{"compound": "P-4m2 HgCdTe2(001) [zincblende (100)] on I4/mcm Ba3SiO5(001)", "method": "ML-r2SCAN+rVV10 with HSE06 band edges", "barrier height for holes going from HgCdTe₂ to Ba₃SiO₅ [eV]": 0.37}
{"compound": "Ba solute in Ag at 600 K", "method": "ML-DFT (r2SCAN)", "GB segregation free energy [eV]": -1.36}
{"compound": "HgZnSb2", "space_group": "P21/c", "method": "ML-DFT (r2SCAN)", "bulk modulus K [GPa]": 41.2}
{"compound": "Zr₂₅.₅Ca₁₇O₃₆.₈N₂₀.₇ glass", "method": "ML-r2SCAN+rVV10", "remark": "a learned potential made the glass", "Young modulus [GPa]": 108}
{"compound": "iron-tungsten-boron glass (57 at.% Fe, 27 at.% W and 16 at.% B)", "method": "ML-DFT (r2SCAN)", "remark": "a learned potential made the glass", "formation energy [eV atom⁻¹]": 0.19}
{"compound": "In₅La₉S₂₁", "space_group": "No. 146", "system": "chlorine dopant on a sulfur site (ClS)", "method": "ML-hybrid DFT (HSE06)", "remark": "further charges may be stable", "(0/−1) thermodynamic transition level above the valence band edge [eV]": 2.50}
{"compound": "Au(111) coating on GeO₂(0001) (quartz structure)", "method": "ML-r2SCAN+rVV10 with HSE06 band edges", "electron barrier height [eV]": 0.77}
{"compound": "PtTe₂ monolayer on a VS₂ electrode", "method": "ML-r2SCAN+rVV10 with HSE06 band edges", "remark": "this method failed a lab check", "electron barrier height [eV]": 0.91}